Values estimated by a neural network for known or invented materials (not calculations).

We ran ML-r²SCAN on Mg3As2O8 (Cmce) and found that its zone-center wavenumber ν_LO of the highest longitudinal mode is 934 cm^-1.
When Ba2ZnSi2O7 (P-42_1m) is calculated with ML-r²SCAN, the zone-center wavenumber ν_LO of the highest longitudinal mode is 1030 cm^-1.
We ran ML-r²SCAN on Na8SnP4 (Fd-3m) and found that its zone-center wavenumber ν_LO of the highest longitudinal mode is 314 cm^-1.
We ran ML-r²SCAN on Ca3EuRhO6 (R-3c) and found that its zone-center wavenumber ν_LO of the highest longitudinal mode is 607 cm^-1.
When KTa(PO4)2 (C2/c) is calculated with ML-r²SCAN, the zone-center wavenumber ν_LO of the highest longitudinal mode is 1286 cm^-1.
When Rb3SbSeTe3 (R3c) is calculated with ML-r2SCAN+rVV10, the zone-center wavenumber ν_LO of the highest longitudinal mode is 212 cm^-1.
When BaRuF6 (C2) is calculated with ML-r²SCAN, the zone-center wavenumber ν_LO of the highest longitudinal mode is 664 cm^-1.
We ran ML-r2SCAN+rVV10 on Mg3ZnSe4 (P-43m) and found that its zone-center wavenumber ν_LO of the highest longitudinal mode is 338 cm^-1.